Estimated by a model fitted to DFT

Compound; Symmetry; System; Functional; Remark; Result
C; -; La interstitial in charge state +1, diamond-cubic; ML-estimated r2SCAN; -; activation energy for migration 3.24 eV
β-Ga2O3; -; Li_i-O_i complex; ML-predicted HSE06; -; energy gain upon Li_i(+1) + O_i(+1) → Li_i–O_i(+2) -0.18 eV
4H-SiC; -; B on Si's site next to Ga on C's site; surrogate HSE06; -; binding energy with the Fermi level at the conduction band's bottom 0.07 eV
Si3N4; -; Bi interstitial [0], β-phase; surrogate r2SCAN; -; migration energy 0.3 eV
bulk 2H-WS2; -; N_i defect in the first coordination shell of one Sc atom in place of a host W atom; ML-HSE06; shallow levels aren't counted; transition level above valence band (0/-1) 0.53 eV
2H-WSe2; -; complex of Re at a W site and an extra, interstitial W atom; ML-estimated HSE06; -; binding energy (positive if they attract) (Re_W(0) + W_i(-1) → Re_W–W_i(-1)) 0.86 eV
Al2O3; -; interstitial As atom with charge +1, corundum; ML-predicted HSE06; -; long-range migration barrier 2.16 eV
quartz (SiO2); P3221; nearest-neighbour configuration of one P atom in place of a host Si atom and one Y atom in place of a host Si atom; surrogate HSE06; -; binding energy (positive if they attract) (between neutral defects) 6.09 eV
BN; -; vacancy-assisted Se on N sites (with V_N) with charge +2, zinc-blende; surrogate r2SCAN; -; energy barrier for diffusion (excluding formation) 6.32 eV
fluorite CeO2; -; carbon substituting for cerium next to interstitial iron; estimated HSE06; shallow levels aren't counted; -2/-3 level relative to the VBM 3.43 eV
bixbyite In2O3; -; Be_In-Br_O pair; estimated HSE06; shallow levels aren't counted; thermodynamic +3/+2 level above the valence band 0.44 eV
wurtzite AlN; P63mc; 1NN complex of As on the N sublattice with the Sn-on-Al substitution; ML-predicted HSE06; -; complex binding energy, As_N(0) + Sn_Al(-1) → As_N–Sn_Al(-1) 0.69 eV
polar orthorhombic HfO2; -; complex of Sc occupying one Hf site and a single Si atom replacing O at nearest-neighbour separation; ML-HSE06; -; neutral binding energy 2.78 eV
wurtzite GaN; -; nearest-neighbor pair of a Fe atom at an interstitial site and C substituting for N; ML-HSE06; -; association energy for C_N(-1) + Fe_i(+1) → C_N–Fe_i(0) 0.94 eV
wurtzite ZnO; P63mc; extra N atom between lattice sites next to one Mn atom in an interstitial position; ML-predicted HSE06; -; complex binding energy, Mn_i(+1) + N_i(0) → Mn_i–N_i(+1) 1.87 eV
HfZrO4; Pc; N on O's site next to interstitial Cu, an ordered alloy; ML-HSE06; shallow levels aren't counted; +3/+2 transition level relative to the CBM (downward) 4.1 eV